Estimated by a model fitted to DFT

ML-DFT-HSE06 gives a defect pair of Cu at an interstitial site and Na at an interstitial site in GaN a complex binding energy for Cu_i[+] + Na_i[+] → (Cu_i-Na_i)[2+] (energy released on pairing) of -0.16 eV.